Estimates, from a fitted model

Columns: ML-estimated fundamental gap [eV]; ML-estimated bulk modulus [GPa]; ML-estimated enthalpy of formation [eV atom⁻¹]
Li8P2Te 2.4 33.2 -0.91
Rb3Bi2Ta3S12 [C2/c] 1.4 27.2 -1.00
NaMnSbS4 1.7 28.5 -0.72
BaGa4Se6.2S0.8 2.8 40.5 -1.10
IrSbSe4 1.0 43.5 -0.34
NaLaTiO4 4.1 109 -3.26
Y0.95NaLa0.05Te4O10 3.9 40.0 -1.74
FeSi0.5P0.5 0.30 179 -0.46